Surrogate-model predictions

compound & space group & case & method & remark & result \\
\hline
SiC & F-43m & Hf migration by the interstitial mechanism, 3C, charge 0 & ML-HSE06 & - & rate-limiting migration barrier 1.79 eV \\
monoclinic HfO2 & P21/c & P_O-Na_i pair & estimated HSE06 & shallow levels aren't counted & ε(+6/+4) referenced to the valence band edge 1.73 eV \\
θ-Al2O3 & - & V_O-Cu_i complex & estimated HSE06 & - & binding energy of the complex formed via v_O(+2) + Cu_i(+2) → v_O–Cu_i(+4) -1.42 eV \\
bulk 2H-WSe2 & - & substitutional Nb on the W site next to one Ga atom in place of a host W atom & ML-predicted HSE06 & shallow levels aren't counted & 0/-1 charge-state transition energy above the VBM 0.45 eV \\
crystalline InGaZnO4, with Ga and Zn ordered in rows & - & As interstitial carrying total charge +5 & ML-predicted r2SCAN & - & migration barrier 1.93 eV \\
GaP & F-43m & W migration by the interstitial mechanism, zinc-blende, charge 0 & ML-estimated r2SCAN & - & hopping barrier for long-range diffusion 1.38 eV \\
rutile SnO2 & P42/mnm & complex of substitutional Al on the Sn site and one Ge atom in place of a host Sn atom at nearest-neighbour separation & ML-estimated HSE06 & - & binding energy of the +1 complex 0.32 eV \\
GaAs & F-43m & -1 state of the C interstitial, zinc-blende & ML-r2SCAN & - & rate-limiting migration barrier 0.91 eV \\
hexagonal La2O3 & - & nearest-neighbour pair of the B-on-La substitution and S on the O sublattice & ML-HSE06 & shallow levels aren't counted & 0/-2 level, VBM-referenced 4.67 eV \\
α-quartz SiO2 & - & Te on the O site beside substitutional Ga on the Si sublattice & ML-HSE06 & - & binding energy (positive if they attract) (Fermi level at the valence band's top) 4.66 eV \\
wurtzite GaN & - & complex of a Ge_Ga substitution and substitutional Na on the Ga sublattice & ML-HSE06 & - & energy lowering upon pairing, Ge_Ga(+1) + Na_Ga(-1) → Ge_Ga–Na_Ga(0) 0.7 eV \\
wurtzite AlN & - & complex of one Al atom in place of a host N atom and an interstitial N atom at nearest-neighbour separation & surrogate HSE06 & - & binding energy of the +1 complex 5.11 eV \\